# A fitted model's guesses for real and hypothetical materials (not calculations)

ML-r2SCAN+rVV10 gives the (130) facet of SiSe2 (silicon diselenide) (Ibam) (from the bulk band edges) an E_vac − E_VBM of 5.91 eV.